MgIrInSn (No. 38) by ML-r2SCAN => smallest principal Drude plasma energy ħω_p 3.27 eV
Sr2ZnRu7 (P-4m2) by ML-r2SCAN => smallest principal Drude plasma energy ħω_p 1.30 eV
CaZn5Ga2 (No. 71) by ML-r2SCAN => smallest principal Drude plasma energy ħω_p 5.29 eV
Ba3Ag2P2 (No. 12) by ML-r2SCAN => smallest principal Drude plasma energy ħω_p 1.10 eV
MgPtO2 (R-3m) by ML-r2SCAN+U => smallest principal Drude plasma energy ħω_p 0.84 eV
Y6Ru2Ag (No. 71) by ML-r2SCAN => smallest principal Drude plasma energy ħω_p 1.53 eV
Ti3Pd4P4 (No. 6) by ML-r2SCAN => smallest principal Drude plasma energy ħω_p 1.00 eV
Au3AgTe (P21/m) by ML-r2SCAN => smallest principal Drude plasma energy ħω_p 2.89 eV
Ag5Mg2Ge2 (P-1) by ML-r2SCAN => smallest principal Drude plasma energy ħω_p 4.56 eV
Ag6ZnPt2 (C2/m) by ML-r2SCAN => smallest principal Drude plasma energy ħω_p 6.02 eV
AlSi (No. 139) by ML-r2SCAN => smallest principal Drude plasma energy ħω_p 6.20 eV
YIrMg2 (No. 64) by ML-r2SCAN => smallest principal Drude plasma energy ħω_p 3.02 eV